Every entry in this file is a machine-learned estimate of what the listed functional would return, not a calculated or measured result. Some random noise has been added.

For a F interstitial defect next to a Ti interstitial defect in ceria (cerium dioxide) (#225), the binding energy (positive if they attract) (between neutral defects) at the ML-estimated HSE06 hybrid DFT level of theory is 2.9 eV.
Question: For the B_Si–Ru_Si center in elemental silicon, what is the binding energy of the complex for neutral defects (> 0 is attractive) in ML-estimated HSE06 hybrid DFT? Answer: about 0.4 eV.
For a N interstitial next to a Ta interstitial in wurtzite BeO, ML-estimated HSE06 hybrid DFT gives the binding energy (positive if they attract) (between neutral defects) as 6.76 eV.
With ML-estimated HSE06 hybrid DFT, the association energy (neutral defects, > 0 is attractive) for In on Al's site next to P on Al's site in α-Al2O3 (R-3c) is 0.9 eV.
The predicted work of separation for the Zn (0001)/FeB-type HfSi (111) interface with 3.1 sulfur atoms per square nanometre (remark: not checked against measurements), using ML-estimated r2SCAN meta-GGA, is 0.65 J m-2.
For In (101) on C-terminated tungsten carbide-type WC (0001) with 3.0 carbon atoms per square nanometre between them (remark: this method has passed no lab check, and failed one on pairs that react), ML-estimated r2SCAN+rVV10 gives the relaxed separation work (lower of the values for leaving the impurity on the film or on the substrate) as 1.82 J m-2.
